These calculated values have been blurred a little, so none is exact

Calculations on the F–H complex (F_O–Hᵢ) in alpha-BeO with approximate HSE06 (remark: some electrons of F_O–H_i(-4) may be the host's own; F_O–H_i(-4) may not be converged; some electrons of F_O(-3) may be the host's own) yield a binding energy of the complex for Fermi level at the conduction band minimum (energy released on pairing) of -0.02 eV. Calculations on the Ga–H complex (Ga_Si–Hᵢ) in 4H-SiC with approximate HSE06 yield a binding energy of the complex for Ga_Si⁻ + Hᵢ⁻ → (Ga_Si–Hᵢ)²⁻ (energy released on pairing) of -0.53 eV. Calculations on Si on C's site next to Si on C's site in C (space group Fd-3m) with approximate HSE06 yield a binding energy of the complex for neutral defects (energy released on pairing) of -2.87 eV. Calculations on an oxygen–silicon divacancy (V_O–V_Si) in sinoite (Si₂N₂O) with approximate HSE06 (remark: v_Si can rearrange into a lower defect) yield a binding energy of the complex for V_O⁰ + V_Si⁻ → (V_O–V_Si)⁻ (energy released on pairing) of 3.42 eV.